Estimated by a model fitted to DFT

According to ML-estimated r2SCAN+rVV10, CoB(110) [Pnma]/InP(100) [F-43m] (remark: this method failed a lab check: work of separation) has a work of separation (WoS) of 3.04 J m⁻². At the ML-estimated r2SCAN+rVV10 level, P63/mmc Zr2InN(0001) on I4/mcm Pt3Ge(101) shows a work of separation (WoS) of 5.09 J m⁻². According to ML-estimated r2SCAN+rVV10, ScPt3(110) [Pm-3m]/CoPt(001) [P4/mmm] has a work of separation (WoS) of 4.43 J m⁻². According to ML-estimated r2SCAN+rVV10, RuO2(101) [P42/mnm]/FePt(101) [P4/mmm] has a work of separation (WoS) of 2.65 J m⁻². According to ML-estimated r2SCAN+rVV10, Pm-3m Pd3Sn(100) on Im-3m Nb(111) has a work of separation (WoS) of 4.4 J m⁻². According to ML-estimated r2SCAN+rVV10, LiPb(10-11) [R-3m]/InI(010) [Cmcm] (remark: this method failed a lab check: work of separation) has a work of separation (WoS) of 0.51 J m⁻². At the ML-estimated r2SCAN+rVV10 level, ScGe2(010) [Cmcm]/Pd3Te2(010) [Cmcm] shows a work of separation (WoS) of 2.61 J m⁻². According to ML-estimated r2SCAN+rVV10, AlF3(11-20) [R-3c]/Rb2SnCl6(110) [Fm-3m] has a work of separation (WoS) of 0.55 J m⁻². At the ML-estimated r2SCAN+rVV10 level, CuAu(101) [P4/mmm]/SiO2(10-11) [P3221] (remark: this method failed a lab check: work of separation) shows a work of separation (WoS) of 1.71 J m⁻². According to ML-estimated r2SCAN+rVV10, NaYS2(0001) [R-3m]/Si(111) [Fd-3m] has a work of separation (WoS) of 0.54 J m⁻². At the ML-estimated r2SCAN+rVV10 level, CuAu(101) [P4/mmm]/NbIr(101) [P4/mmm] shows a work of separation (WoS) of 3.41 J m⁻². According to ML-estimated r2SCAN+rVV10, CoPt(001) [P4/mmm]/FeAs2(001) [Pnnm] (remark: this method failed a lab check: work of separation) has a work of separation (WoS) of 3.46 J m⁻². According to ML-estimated r2SCAN+rVV10, AlSb(111)A [F-43m]/BaMg2Bi2(0001) [P-3m1] has a work of separation (WoS) of 0.91 J m⁻². According to ML-estimated r2SCAN+rVV10, I-42d CuAlSe2(110) on P-3m1 SrZn2P2(10-11) has a work of separation (WoS) of 0.54 J m⁻². According to ML-estimated r2SCAN+rVV10, P21/m Ta2Se3(10-1) on Pmn21 Ag3AsS4(110) (remark: this method failed a lab check: work of separation) has a work of separation (WoS) of 0.47 J m⁻². According to ML-estimated r2SCAN+rVV10, Mg(0001) on top of RuO2(110) (remark: this method has passed no lab check, and failed one on pairs that react) has an interfacial cleavage energy of 3.27 J m⁻². According to ML-estimated r2SCAN+rVV10, CoGe2(110) [Cmce]/Pd(110) [Fm-3m] has a work of separation (WoS) of 3.86 J m⁻². At the ML-estimated r2SCAN+rVV10 level, TmTl(110) [Pm-3m]/ScB12(111) [Fm-3m] shows a work of separation (WoS) of 3.41 J m⁻². At the ML-estimated r2SCAN+rVV10 level, Te(10-10) [P3121]/CuAlTe2(110) [I-42d] shows a work of separation (WoS) of 0.44 J m⁻². According to ML-estimated r2SCAN+rVV10, ZrB2(11-20) [P6/mmm]/CdP2(100) [Pna21] (remark: this method failed a lab check: work of separation) has a work of separation (WoS) of 1.86 J m⁻². At the ML-estimated r2SCAN+rVV10 level, Li(110) [Im-3m]/Ta2Ni(110) [I4/mcm] shows a work of separation (WoS) of 2.32 J m⁻². According to ML-estimated r2SCAN+rVV10, WP2(010) [Cmc21]/LaMg(100) [Pm-3m] has a work of separation (WoS) of 3.19 J m⁻². At the ML-estimated r2SCAN+rVV10 level, LuMg(100) [Pm-3m]/Fe(100) [Im-3m] shows a work of separation (WoS) of 3.29 J m⁻². According to ML-estimated r2SCAN+rVV10, Pm-3m HfRu(111) on Fd-3m YRh2(111) has a work of separation (WoS) of 3.61 J m⁻². According to ML-estimated r2SCAN+rVV10, Nb(110) [Im-3m]/Ca3SiO(001) [Pnma] (remark: this method failed a lab check: work of separation) has a work of separation (WoS) of 1.15 J m⁻². According to ML-estimated r2SCAN+rVV10, P6/mmm YB2(10-11) on P21/m Ir4Si5(001) has a work of separation (WoS) of 3.2 J m⁻². According to ML-estimated r2SCAN+rVV10, I4/mmm Pt2Si(101) on Fm-3m Pt(100) has a work of separation (WoS) of 3.43 J m⁻². According to ML-estimated r2SCAN+rVV10, Zr5Al3C(10-11) [P63/mcm]/Ni3N(0001) [P6322] has a work of separation (WoS) of 4.13 J m⁻². At the ML-estimated r2SCAN+rVV10 level, Ta(110) [Im-3m]/HoTl(111) [Pm-3m] shows a work of separation (WoS) of 2.8 J m⁻². At the ML-estimated r2SCAN+rVV10 level, BaAgP(0001) [P63/mmc]/BN(0001) [P63/mmc] shows a work of separation (WoS) of 0.36 J m⁻². At the ML-estimated r2SCAN+rVV10 level, P-6m2 TaN(10-10) on Cmcm NiB(111) shows a work of separation (WoS) of 1.64 J m⁻². At the ML-estimated r2SCAN+rVV10 level, Co2MnSi(211) [Fm-3m]/SrPd2(100) [Fd-3m] shows a work of separation (WoS) of 2.77 J m⁻².